* AmInS$_3$ (Cmc2$_1$): ML-HSE06+D3 formation energy -1.32 eV per atom
* La$_5$TaCu$_3$SiRu$_2$ (C2/m): ML-DFT (r2SCAN) resistivity at 300 K 143 μΩ cm